| Crystal | Symmetry | Theory | Result |
|---|---|---|---|
| Y4AlZn2Cu3Bi4 | P3m1 | ML-r2SCAN | elastic modulus 101 GPa |
| Y$_{2}$ZrZn$_{6}$ | P6/mmm | ML-r2SCAN | phonon band center 139 cm^-1 |
| Sc2Rh4AlGa3 | P-4m2 | ML-r2SCAN | 66 component of the elastic stiffness tensor in Voigt notation 62 GPa |
| fcc Ni (111) on top of cubic ZrRh$_{3}$ (111) | - | ML-r²SCAN+rVV10 | minimum interfacial distance 2.5 Å |
| Y$_{7}$ScIn$_{20}$Au$_{12}$ | P1 | ML-r2SCAN | interband part of Im ε(ω) at a photon energy of 3 eV 14 |
| Ni$_{3}$Bi$_{4}$(PO$_{4}$)$_{6}$ | P$\bar{1}$ | ML-r²SCAN+U shifted to the HSE06 gap | long-wavelength Δn 0.04 |
| BaPt$_{2}$Zn | R$\bar{3}$m | ML-r2SCAN | vibrational free energy at 100 K 10 meV/atom |
| Pd2PtSi | I-4m2 | ML-r2SCAN | unscreened Drude plasma energy 5.4 eV |
| GdScRhO$_{6}$ | R3 | ML-HSE06 | magnetization 0.24 T |
| monoclinic TiO (20$\bar{1}$) on top of cubic CsCl (110) | - | ML-r²SCAN+rVV10 | minimum interfacial distance 2.6 Å |
| Hf4ZrCr | C2/m | ML-r2SCAN | interband part of Im ε(ω) at a photon energy of 5 eV 9 |
| KPdPSe$_{4}$ | I4/mcm | ML-r²SCAN+rVV10 shifted to the HSE06 gap | n$_{⊥c}$ (λ = 589 nm) 2.4 |